Neural-network predictions for materials that may not exist:

ML-r2SCAN predicts that c-BN (001) contacted by VSi2 has an energy per unit interface area of 4.16 J m-2.

ML-r2SCAN gives O-terminated diamond (111) contacted by V5Si3 an energy per unit interface area of -3.94 J m-2.

ML-r2SCAN predicts that 4H-SiC (000-1) contacted by Li has an energy per unit interface area of 1.14 J m-2.

ML-r2SCAN predicts that V3Pd on BeTe(110) has an energy per unit interface area of 1.02 J m-2.